{"formula": "Mn2H6C2Br3Cl3", "sg": "Pnma", "case": "at 300 K", "xc": "ML-r2SCAN+rVV10", "four phonon percent of heat carrying phonons scattering": 16.4}
{"formula": "Cu4As2H7P4O18", "sg": "P2_1/c, No. 14", "xc": "ML-r²SCAN", "distance to the next valence band of its spin [eV]": 0.003}
{"formula": "Nb4Cr2P5", "sg": "Ibam, No. 72", "xc": "ML-r²SCAN", "mean sound speed [km/s]": 4.34}
{"formula": "Bi3Sb4Te24As9", "sg": "I-42d, No. 122", "xc": "ML-r2SCAN+rVV10 and r2SCAN", "electron Frohlich coupling": 0.40}